Predictions of a model fitted to DFT for known or invented materials (not first-principles results)

Compound; Method; Unrelaxed work of adhesion [J m⁻²]
Rh(111)–1L-MoSSe (S side down) interface; ML-r²SCAN+rVV10; 1.65
NiSi2(111)–1L-MoSi2N4 interface; ML-r²SCAN+rVV10; 0.31
TiSe2–1L-ZrS2 interface; ML-r²SCAN+rVV10; 0.26
WSi2(110)–1L-BiOI interface; ML-r²SCAN+rVV10; 0.60
Ti2CCl2–1L-BiOBr interface; ML-r²SCAN+rVV10; 0.23
graphite–1L-PdSe2 interface; ML-r²SCAN+rVV10; 0.33
In(001)–1L-α-In2Se3 (octahedral In down) interface; ML-r²SCAN+rVV10; 0.51
monolayer PtS2 on Ta2Se; ML-r²SCAN+rVV10; 0.38
Au(110)–1L-BiOBr interface; ML-r²SCAN+rVV10; 0.45
ZrSiTe–1L-ZrS3 interface; ML-r²SCAN+rVV10; 0.28
NbS2–1L-ZrNCl interface; ML-r²SCAN+rVV10; 0.24
Pd(100)–1L-WSSe (Se side down) interface; ML-r²SCAN+rVV10; 1.32
Cu3Au(111)–1L-PbI2 interface; ML-r²SCAN+rVV10; 0.39
Pb(110)–1L-MoSSe (Se side down) interface; ML-r²SCAN+rVV10; 0.42
Cu(110)–1L-BiOBr interface; ML-r²SCAN+rVV10; 0.55
ZrSiTe–1L-GeSe interface; ML-r²SCAN+rVV10; 0.33
monolayer GeS on Sb(01-12); ML-r²SCAN+rVV10; 0.40
Sb(01-12)–1L-phosphorene interface; ML-r²SCAN+rVV10; 0.40
TiN(110)–1L-MoS2 interface; ML-r²SCAN+rVV10; 1.31
HfSiS–1L-GaSe interface; ML-r²SCAN+rVV10; 0.27
Ag(111)–1L-MoTe2 interface; ML-r²SCAN+rVV10; 0.78
monolayer PdSe2 on In(001); ML-r²SCAN+rVV10; 0.68
monolayer WSSe (S side down) on Au(100); ML-r²SCAN+rVV10; 0.69
RhTe2–1L-WSSe (S side down) interface; ML-r²SCAN+rVV10; 0.31